Machine-learning estimates, not calculations

P63/mmc Pt2B(10-10) on P-4m2 AlInAs2(112) [zincblende (110)] by ML-estimated r2SCAN+rVV10 (remark: this method failed a lab check: work of separation) → ideal work of separation (W_sep) 1.7 J m⁻²
P-6m2 NbN(10-11) on Pnma GeSe(100) by ML-estimated r2SCAN+rVV10 (remark: this method failed a lab check: work of separation) → ideal work of separation (W_sep) 2.36 J m⁻²